{"formula": "(010)-oriented PbVO4H surface", "sg": "Pc", "xc": "ML-r2SCAN+rVV10", "ionization potential [eV]": 6.4}
{"formula": "junction between AlxGa1−xSb (x = 0.375) and In0.75Al0.125Ga0.125As, strained to In0.9375Al0.0625As (001)", "xc": "ML-HSE06+SOC", "remark": "this method failed a lab check", "electron barrier from the first layer into the second [eV]": -1.1}
{"formula": "Pd in the Au matrix (T = 900 K)", "xc": "ML-DFT (r2SCAN)", "free energy of segregation to grain boundaries [eV]": -0.1}
{"formula": "2L-TaNi2Te3", "xc": "ML-r2SCAN+rVV10", "remark": "this method failed a lab check", "work of separation [J/m²]": 0.35}
{"formula": "B2YWO6", "sg": "C2/m", "xc": "ML-hybrid DFT (HSE06)", "electronic permittivity": 3.6}
{"formula": "ZnPtO3", "sg": "R-3", "xc": "ML-DFT (r2SCAN)", "electron effective mass [m_e]": 1.2}
{"formula": "(101)-oriented AuSr3F4 surface", "sg": "I4/mcm", "xc": "ML-r2SCAN+rVV10", "work function [eV]": 2.6}
{"formula": "TiMnBa2O6", "sg": "R3m", "xc": "ML-G0W0 with spin-orbit coupling", "predicted band gap [eV]": 3.4}